# Estimates from a network trained on simulations for real and hypothetical materials

InAlSe2 (space group Pnma); ML-r2SCAN; isotopically pure average lattice thermal conductivity at 300 K (r2SCAN, BTE): 2.59 W m⁻¹ K⁻¹